Properties predicted by machine learning for materials that may not exist (not calculations).

Sc4MnAl8GePt6 [P-4m2] by ML-r2SCAN → bulk over shear modulus 3.6
ScTi5Ru6 [Immm] by ML-r2SCAN → wavelength (dip in reflectance) 467 nm
Al3AgTe2Se3 [P63/mmc] by ML-r²SCAN+rVV10 → volume 26 Å³/atom
LiLuS2 [R-3m] by ML-r²SCAN shifted to the HSE06 gap → onset of direct absorption at 10 per μm 4.3 eV